# ML estimates for real and hypothetical materials (not simulated directly)

crystal, symmetry, case, functional, remark, result
CaHf31C16P16, Cm, (021) surface, ML-DFT (r2SCAN), -, E_surf 1.49 J/m2
GeNbTe2, P-6m2, -, ML-DFT (r2SCAN), -, predicted E_g 0.00 eV
Sr2GaVO5, Ima2, 300 K, ML-r2SCAN+U, -, lattice contribution to thermal conductivity in the isotopically pure limit 4.2 W m-1 K-1
Cu(111) on TiSi2(001) (C49 structure), -, -, ML-r2SCAN+rVV10, this method failed a lab check, ideal work of separation 3.10 J/m2
InAs0.5625P0.4375/Al0.5In0.5As on InP(001), -, -, ML-HSE06 with spin–orbit coupling, this method failed a lab check, VBO (InAs0.5625P0.4375 − Al0.5In0.5As) 0.18 eV
Lu2SiO5 (11-1) [C2/c] covered by YSi2 (001) [I41/amd], -, -, ML-r2SCAN+rVV10, this method failed a lab check, ideal work of separation 1.02 J/m2
"AlAs/ZnS1−xTex (x = 0.5625) interface, strained to GaAs (110)", -, -, ML-HSE06 with spin–orbit coupling, this method failed a lab check, VBO (AlAs − ZnS0.4375Te0.5625) -0.14 eV
HfZr2Sb, I-4, -, ML-DFT (r2SCAN), -, formation energy from the elements -0.52 eV atom⁻¹